| Crystal | Symmetry | Theory | Electron effective mass [m_e] |
|---|---|---|---|
| LiCd2Te3WO10 | P-1 | ML-r2SCAN+U | 2.17 |
| Sr4SbPF2 | P2/m | ML-r2SCAN+rVV10 | 0.45 |